{"formula": "Rb2ReF5Cl", "sg": "I4mm", "xc": "ML-r²SCAN+rVV10", "effective mass of a hole (m*h) [m_0]": 21.9}
{"formula": "C12H12N10O10S2Zn", "sg": "P-1", "xc": "ML-r²SCAN+rVV10", "effective mass of a hole (m*h) [m_0]": 13.2}
{"formula": "SrFeH2O", "sg": "I4/mcm", "xc": "ML-r2SCAN meta-GGA", "effective mass of a hole (m*h) [m_0]": 5.3}
{"formula": "SrSeSi2O6", "sg": "C2/c", "xc": "ML-r²SCAN+U", "effective mass of a hole (m*h) [m_0]": 5.1}